Estimates, from a fitted model

ML-estimated elastic stiffness constant C11 [GPa]
Na$_3$Gd$_{14}$Pd$_6$O$_{36}$: 235
LiFeF$_3$: 121
Mg0.97Mn0.03O2H2: 158
Rb$_4$CrCd$_2$F$_{11}$: 85
Nb$_2$Mg$_2$O$_7$: 231
AlEuSe$_3$: 74
O$_{1.95}$Ge$_{0.05}$: 17.2
SiO: 130
Os$_2$N: 567
TaN$_{0.969}$P$_{0.051}$: 617
Gd$_2$Si$_3$S: 163
RbCd$_4$F$_9$: 122
TaRu$_5$: 454
Cr$_6$MnO$_{10}$: 306
Na5Y2Cd3F17: 108
Sr0.982Fe0.018O2H2: 87
Cu$_2$SiO$_4$: 266
Rb3Y2Br9: 28.7
AgAuO$_2$: 116
MnGe$_2$: 170
Rb$_6$SrIr$_3$F$_{20}$: 44.8
Sr$_7$Rh$_3$F$_{23}$: 102
LiHSeO4: 48.3
Be$_{0.98}$Mo$_{0.02}$: 310